ML estimates for known or invented materials.

With ML-r²SCAN shifted to the HSE06 gap, we obtain for Mg2ZnAs3P3 (C2/c) a n(0) of 3.21.
With ML-r²SCAN+rVV10 shifted to the HSE06 gap, we obtain for Y3AgPoTe3S (Pmm2, #25) a n(0) of 3.20.